About these data: all values are estimated by a machine-learned model of the named method and are neither calculated nor measured. Some random noise has been added.

For Pt at an interstitial site with substitutional Co on the Ga site as its nearest neighbour in GaSb (F-43m), ML-predicted HSE06 gives the binding energy (cost of moving the two defects far apart, all species neutral) as 1.1 eV.
Next is S at a site normally held by O and Li at a site normally held by Be on neighbouring sites in BeO, where ML-predicted HSE06 puts the binding energy (energy released when two neutral defects form a neutral pair) at 1.2 eV.
The short answer is that the ML-predicted HSE06 neutral-pair binding energy for the Zn-on-Al substitution immediately neighbouring an interstitial Zr atom in Al2O3 (C2/m) is 6.88 eV.
The entry for an interstitial Li atom directly beside one Hf atom in an interstitial position in GeO2 (P42/mnm) (remark: all defects neutral) records the ML-predicted HSE06 pairwise binding energy as about -0.23 eV.
For Zn substituting for Ga in the first coordination shell of one Hf atom in place of a host Ga atom in zinc-blende GaAs, ML-predicted HSE06 gives the complex binding energy (sum of the two neutral formation energies minus that of the neutral pair) as 1.7 eV.
